- NaScP₂S₆ (space group Fdd2, no. 43), V_P migration, ion charge: 2, path: the easiest: ML-r2SCAN+rVV10 on a learned potential's paths migration barrier 1.09 eV